Estimates, from a fitted model

# ML-estimated volume per atom V₀ [Å³]; ML-estimated Debye temperature [K]; ML-estimated thermal conductivity [W/m·K]
Cl2Co3O12P3Se6 [P2_12_12_1] 16.67, 280, 2.05
BrCdCl 26.8, 160, 1.28
AgNdSe2 25.1, 210, 0.92
InTaSSe2 23.8, 180, 1.04
H8N2Nb14SSe2 12.37, 390, 14.2
SiW3 14.74, 440, 35.0
Ba5In2.8Ga1.2Sb6 [Pmmn] 34.9, 180, 0.82
AsFe3 12.53, 320, 8.2
H2K 17.60, 320, 4.66
PrAgSe2 25.2, 210, 0.91
Fe3Sc2Ge5 15.14, 390, 4.03
Fe0.04Ni0.96S2 15.51, 420, 5.7
Al12FeYb4 18.60, 380, 18.3
O24Re4Sr11 14.10, 370, 1.71
Al2H9RbSr 13.95, 340, 2.08
CsNa5Te3 34.8, 180, 1.21